| Formula | Space group | Theory | Visible light transmittance of a 10 nm film [%] |
|---|---|---|---|
| NbPd9In2 | P4/mmm | ML-r²SCAN | 14.0 |
| Sc5AlSb2 | No. 140 | ML-r²SCAN | 39.0 |